{"formula": "Ti(0001)/1L InSe", "xc": "ML-r2SCAN+rVV10 with HSE06 band edges", "remark": "this method failed a lab check", "n-SBH [eV]": 0.99}
{"formula": "monolayer SnO on ZrTe2", "xc": "ML-r2SCAN+rVV10 with HSE06 band edges", "remark": "this method failed a lab check", "n-SBH [eV]": 2.71}